Surrogate-model predictions

ML-HSE06 gives substitutional Si on the O site adjacent to substitutional Be on the Hf site in ferroelectric orthorhombic HfO₂ (remark: shallow levels aren't counted) an ε(-3/-4) − Ev of 4.11 eV.

estimated HSE06 predicts that an interstitial N atom adjacent to substitutional Cl on the O site in anatase (TiO₂) (remark: shallow levels aren't counted) has an ε(+6/+4) − Ev of 1.54 eV.

surrogate HSE06 predicts that substitutional Fe on the Zr site adjacent to substitutional Be on the Hf site in ordered Hf₀.₅Zr₀.₅O₂ (Pc) (an ordered alloy) (remark: shallow levels aren't counted) has an ε(-2/-3) − Ev of 1.79 eV.

surrogate HSE06 predicts that Zn on a lattice site adjacent to Al on a lattice site in diamond cubic Si (remark: shallow levels aren't counted) has an ε(0/-1) − Ev of 0.28 eV.

ML-HSE06 gives Li on In's site next to Sr on Ga's site in InGaZnO4 (P2/m) (an ordered alloy) (remark: shallow levels aren't counted) an ε(0/-1) − Ev of 1.12 eV.

ML-HSE06 predicts that Fe on B's site next to interstitial Cl in BN (F-43m) (remark: shallow levels aren't counted) has an ε(+1/0) − Ev of 2.67 eV.

estimated HSE06 predicts that substitutional Si on the O site adjacent to substitutional B on the Ge site in alpha-quartz GeO₂ (P3₁21) (remark: shallow levels aren't counted) has an ε(0/-1) − Ev of 3.87 eV.

estimated HSE06 gives Fe on Zr's site next to Zn on Zr's site in monoclinic ZrO2 (P21/c) (remark: shallow levels aren't counted) an ε(+2/+1) − Ev of 0.33 eV.

ML-HSE06 predicts that an interstitial C atom adjacent to substitutional S on the N site in α-GaN (remark: shallow levels aren't counted) has an ε(+1/0) − Ev of 2.24 eV.

ML-predicted HSE06 gives a native O interstitial adjacent to substitutional Fe on the Si site in low quartz (SiO₂) (remark: shallow levels aren't counted) an ε(-2/-3) − Ev of 5.51 eV.

surrogate HSE06 predicts that an interstitial F atom adjacent to substitutional Mn on the Sr site in tetragonal SrTiO₃ (I4/mcm) (remark: shallow levels aren't counted) has an ε(+1/0) − Ev of 0.82 eV.

ML-predicted HSE06 predicts that Be on Si's site next to O on Si's site in 4H-SiC (P63mc) (remark: shallow levels aren't counted) has an ε(0/-1) − Ev of 1.58 eV.